Estimates, from a fitted model

ML-estimated CTE [ppm/K]
O4 Te1 Zr1 (No. 225) is 8.5
CdZrF6 is 8.1
As2 Ca3 S8 is 15.5
Ge1 Na1 Nd1 O4 is 11.3
Pnma BaAsO4 is 14.2
bismuth phosphide (BiP) is 12.0
Al1.977Fe0.0274Ga0.0006Ge0.995O5 (No. 62) is 5.3
strontium magnesium tantalum oxide (Sr3MgTa2O9) is 8.7